{"compound": "amorphous Si55Sr32Al13 oxynitride with 38% N", "method": "ML-r²SCAN", "remark": "a learned potential made the glass", "predicted E_gap (incl. tail states) [eV]": 3.2}